| formula | space group | case | method | remark | result |
|---|---|---|---|---|---|
| HfSiO4–crystalline W3MoC4 interface | - | - | ML-r²SCAN | a learned potential made the glass; this method failed a lab check | eWF 4.55 eV |
| CdTe(110)/RuP2(001) stack | - | - | ML-r2SCAN+rVV10 with HSE06 band edges | - | valence band offset Ev(CdTe) − Ev(RuP2) -0.31 eV |
| Ba3Br2F4 | I4/mmm | - | ML-HSE06 | - | estimated band-gap energy 6.43 eV |
| HfOs3Sn2 | P-4m2 | - | ML-r²SCAN | - | ΔEf -0.02 eV atom⁻¹ |
| Fm-3m Ir(111) on P63/m Sr3GaN3(0001) | - | - | ML-r2SCAN+rVV10 with HSE06 band edges | this method failed a lab check | electron injection barrier -0.31 eV |
| SnPbO4 | Cmmm | Ce on Pb's site | an ML model of the study of a defect (r2SCAN, against HSE06's band edges, with one trapped carrier's self-interaction removed) | further charges may be stable | E_form (mid-gap Fermi level, growth conditions favoring the defect) 0.54 eV |
| AlCr2O6 | P4_2/mnm | - | ML-r²SCAN | - | bulk modulus B0 252 GPa |
| P63/mmc InGaO3(0001) on I-42m Cu2HgGeS4(001) | - | - | ML-r2SCAN+rVV10 with HSE06 band edges | - | valence band offset Ev(InGaO3) − Ev(Cu2HgGeS4) -2.88 eV |
| Fr2MnFeC6N6 | Fm-3m | - | ML-r²SCAN | - | lattice contribution to the thermal conductivity at room temperature (directional average, single isotope per element, r2SCAN + BTE) 1.56 W m⁻¹ K⁻¹ |
| monolayer GeS on Bi(01-12) | - | - | ML-r2SCAN+rVV10 with HSE06 band edges | this method failed a lab check | electron injection barrier 1.10 eV |
| Ag3SbTe2O | C2 | (011) surface | an ML model of the study of adsorption in HSE06+D4 (starting from r2SCAN's structures) | - | adsorption energy of hydrogen from HSE06 with the D4 dispersion correction -0.05 eV |
| Sc3SbTe6 | R-3m | neutral Te vacancy, in the tellurium-rich limit | ML-r2SCAN+rVV10 | - | defect formation energy 2.19 eV |
| Ti2Ga/BAs(110) interface | - | - | ML-r²SCAN | - | areal energy density of the interface 0.55 J/m^2 |
| SrCaH4 | P-1 | - | ML-r²SCAN | - | optical dielectric constant calculated with r2SCAN 3.84 |
| Bi4Cs6O9 | P-1 | - | ML-r²SCAN | - | shear modulus 8.5 GPa |
| CuSbS2 | Pnma | Co on Cu's site, in the growth that favours it most | ML-r2SCAN+rVV10 with HSE06 band edges | further charges may be stable | formation energy (EF = Eg/2) 0.66 eV |